Task: estimate the ML-r2SCAN result for N6Sr5Ti2 in #212.
Answer: conduction-band density-of-states effective mass 0.52 m0

Q: What does ML-r2SCAN+U+rVV10 give for Br12Cd3Cl10CuK7 in #2?
A: The conduction-band density-of-states effective mass is 5.1 m0.

Task: estimate the ML-r2SCAN+rVV10 result for C8H7CdFO6 in #2.
Answer: conduction-band density-of-states effective mass 7.4 m0

Task: estimate the ML-r2SCAN+rVV10 result for H12Ni6O4Se in #4.
Answer: conduction-band density-of-states effective mass 7.4 m0

Task: estimate the ML-r2SCAN+U+rVV10 result for Br4F9V5 in #64.
Answer: conduction-band density-of-states effective mass 14.8 m0

Task: estimate the ML-r2SCAN+U result for CaMoO6V in #1.
Answer: conduction-band density-of-states effective mass 7.4 m0

Q: What does ML-r2SCAN+rVV10 give for C16Rb18FN in C2?
A: The conduction-band density-of-states effective mass is 1.70 m0.

Q: What does ML-r2SCAN+U+rVV10 give for Cs4Eu2ZnPbCl12 in P1?
A: The conduction-band density-of-states effective mass is 0.66 m0.

Task: estimate the ML-r2SCAN+rVV10 result for C23H19N3S2 in #5.
Answer: conduction-band density-of-states effective mass 6.0 m0

Q: What does ML-r2SCAN+U give for CdMn3O24Sr7Ti5 in #8?
A: The conduction-band density-of-states effective mass is 1.32 m0.

Task: estimate the ML-r2SCAN result for GeO4Ti in #9.
Answer: conduction-band density-of-states effective mass 2.24 m0

Task: estimate the ML-r2SCAN+rVV10 result for C6H12O4Se in #4.
Answer: conduction-band density-of-states effective mass 5.4 m0